Surrogate-model predictions

ML-estimated r2SCAN+rVV10 gives Pm-3m TbHg(100) on Fm-3m Cu(100) a separation work of 3.01 J/m2.
ML-estimated r2SCAN+rVV10 predicts that Ru(0001) deposited on TlSbTe2(01-12) (remark: this method failed a lab check: work of separation) has a separation work of 2.1 J/m2.
ML-estimated r2SCAN+rVV10 predicts that La2BiO2(101) deposited on VTc(110) has a separation work of 2.31 J/m2.
ML-estimated r2SCAN+rVV10 gives Ti2InN(0001) deposited on BaS(100) (remark: this method failed a lab check: work of separation) a separation work of 1.3 J/m2.
ML-estimated r2SCAN+rVV10 predicts that P-4m2 AlGaAs2(100) [zincblende (110)] on P63/mmc InGaO3(11-20) has a separation work of 1.66 J/m2.
ML-estimated r2SCAN+rVV10 predicts that bcc W(110) deposited on KF(100) (remark: this method failed a lab check: work of separation) has a separation work of 0.35 J/m2.
ML-estimated r2SCAN+rVV10 gives CuGaSe2(110) deposited on KH(110) a separation work of 1.2 J/m2.
ML-estimated r2SCAN+rVV10 gives R-3c Ba3W2O9(11-20) on P42/mnm ZnF2(101) a separation work of 0.81 J/m2.
ML-estimated r2SCAN+rVV10 gives LaNi2(110) deposited on fcc Co(110) a separation work of 3.97 J/m2.
ML-estimated r2SCAN+rVV10 gives ScRh3(110) deposited on BaAu2P4(001) (remark: this method failed a lab check: work of separation) a separation work of 3.74 J/m2.
ML-estimated r2SCAN+rVV10 predicts that P63/mmc PtSn(10-10) on P63mc MoN(11-20) has a separation work of 2.1 J/m2.
ML-estimated r2SCAN+rVV10 predicts that GaSe(0001) [P63/mmc] deposited on Cu2SiSe3(010) has a separation work of 0.21 J/m2.
ML-estimated r2SCAN+rVV10 predicts that Cmcm Pd3S(001) on P-3m1 CaZn2P2(0001) (remark: this method failed a lab check: work of separation) has a separation work of 1.96 J/m2.
ML-estimated r2SCAN+rVV10 gives Pd(001) on Ti-terminated Ti5Si3(10−11) (Mn5Si3 type) (remark: this method has passed no lab check, and failed one on pairs that react) an ideal work of separation (W_sep) of 4.96 J/m2.
ML-estimated r2SCAN+rVV10 predicts that Zn(0001) on Zr-terminated CaZrO3(010) (orthorhombic perovskite type) (remark: this method failed a lab check: a work of adhesion's change between two substrates) has an ideal work of separation (W_sep) of 0.81 J/m2.
ML-estimated r2SCAN+rVV10 predicts that Mo(110) deposited on Bi2SiO5(110) (remark: this method failed a lab check: work of separation) has a separation work of 2.19 J/m2.